Machine-learning estimates for possibly hypothetical materials (not calculations)

Ba2Ca2Zn3As3F5 [R-3m] / ML-r2SCAN / bulk modulus: 63 GPa
Ti2W13Fe [R-3m, No. 166] / ML-r2SCAN / bulk modulus: 277 GPa
PrAu9Zn3 [C2/m, No. 12] / ML-r2SCAN / bulk modulus: 125 GPa
Mg3MoPt12 [P4/mmm, No. 123] / ML-r²SCAN+rVV10 / bulk modulus: 229 GPa
Cd7Cu8MgO16 [I-4m2, No. 119] / ML-r²SCAN+U / bulk modulus: 144 GPa
BaAg6Sn2 [P4/mmm, No. 123] / ML-r2SCAN / bulk modulus: 63 GPa
W3O6(V2O7) [Amm2, No. 38] / ML-r²SCAN+rVV10 / bulk modulus: 155 GPa
HfZr3Si5Se [Cmcm, No. 63] / ML-r2SCAN / bulk modulus: 129 GPa